Surrogate-model predictions

* Hf0.5Zr0.5O2 in hafnia's polar orthorhombic form, with Hf and Zr in alternate (001) planes, Cu on Zr's site next to interstitial H: estimated HSE06 (remark: shallow levels aren't counted) transition level above valence band (0/-1) 1.6 eV
* polar orthorhombic HfO2, interstitial N atom in the -3 charge state: estimated r2SCAN migration enthalpy 1.28 eV
* cubic BAs (space group F-43m), first-neighbour pair formed by interstitial K and the Li interstitial: ML-estimated HSE06 (remark: shallow levels aren't counted) transition level above valence band (+2/0) 1.64 eV
* cubic ZnTe, Nb on Zn's site next to Ti on Zn's site: ML-HSE06 (remark: shallow levels aren't counted) transition level above valence band (+1/0) 1.27 eV
* wurtzite GaN (space group P63mc), Mg at a Ga site beside substitutional Ba on the Ga sublattice: estimated HSE06 (remark: shallow levels aren't counted) transition level below conduction band (0/-1) 2.17 eV
* α-Al2O3, complex of Ga at a site normally held by Al and the Mn-on-Al substitution at nearest-neighbour separation: ML-estimated HSE06 energy lowering upon pairing, Ga_Al(0) + Mn_Al(+2) → Ga_Al–Mn_Al(+2) 0.01 eV
* sphalerite ZnSe, Si occupying one Zn site directly beside B on the Zn sublattice: surrogate HSE06 (remark: shallow levels aren't counted) +3/+1 level, VBM-referenced 1.54 eV
* cubic Y2O3 (space group Ia-3), Cl_i defect adjacent to the C_Y substitutional defect: ML-predicted HSE06 (remark: shallow levels aren't counted) transition level above valence band (+3/+2) 0.36 eV